Estimates from a network trained on simulations for real and hypothetical materials (not simulated directly)

ML-r2SCAN+rVV10 run on non-crystalline Te₀.₆₆Bi₀.₁₅Si₀.₁Ge₀.₀₉O₁.₉₂₅ (remark: a learned potential made the glass) finished: E-modulus = 46.6 GPa